Output of a DFT surrogate for materials that may not exist (not calculations).

crystal  space group  theory  remark  highest phonon wavenumber at q = 0 (without LO–TO splitting) [cm⁻¹]
Sr6Mo3WO18  P-1  ML-DFT-r2SCAN  without LO-TO splitting  915
Li2SnTe3  Cmc2_1  ML-r²SCAN+rVV10  without LO-TO splitting  323
YIn2SnS4  I222  ML-r²SCAN+rVV10  without LO-TO splitting  279
Ra4Ba2Hf5ZrO18  P-3m1  ML-DFT-r2SCAN  without LO-TO splitting  794
ZnTaO(AsO4)  P2_12_12_1  ML-DFT-r2SCAN  without LO-TO splitting  960
SrAg2TiO4  I222  ML-DFT-r2SCAN  without LO-TO splitting  726
CaNiTe2O8  P312  ML-DFT-HSE06  without LO-TO splitting  756
Ba2SnAs2  P2_1/c  ML-r²SCAN+rVV10  without LO-TO splitting  221
La30Sb12Se21S4  P2_1  ML-DFT-r2SCAN  without LO-TO splitting  220
AgBS2  R-3  ML-DFT-r2SCAN  without LO-TO splitting  914
Zn5Pd10Si16  F-43m  ML-DFT-r2SCAN  without LO-TO splitting  450
MoRu7  P-6m2  ML-DFT-r2SCAN  without LO-TO splitting  251
C26H38N4NiO4  P-1  ML-r²SCAN+rVV10  without LO-TO splitting  3264
NdAsS  Amm2  ML-r²SCAN+rVV10  without LO-TO splitting  279
LiInO2  R-3m  ML-DFT-r2SCAN  without LO-TO splitting  540
K4Ba2Ti2Sn4Te6Pt  P2/c  ML-r²SCAN+rVV10  without LO-TO splitting  267